Surrogate-model predictions

estimated r2SCAN+rVV10 predicts that a Sr (001) coating on MnP-structured PdSi (111) (remark: this method has passed no lab check, and failed one on pairs that react) has a work of separation of 2.03 J/m2.

estimated r2SCAN+rVV10 predicts that a rhombohedral PdCoO₂ (011̄2)/rhombohedral Ni₃Se₂ (101̄1) stack has a work of separation of 1.46 J/m2.

estimated r2SCAN+rVV10 predicts that a L12 ScRh₃ (110)/bcc Nb (100) stack has a work of separation of 5.2 J/m2.

estimated r2SCAN+rVV10 gives a cubic RbF (100)/fluorite ThO₂ (111) stack a work of separation of 0.41 J/m2.